Machine-learning estimates, not calculations

[ML-predicted r2SCAN+rVV10] MgTe2(100) (Pa-3) deposited on K2PtCl4(001) (P4/mmm): work per unit area to separate the interface into two free surfaces = 0.2 J m⁻²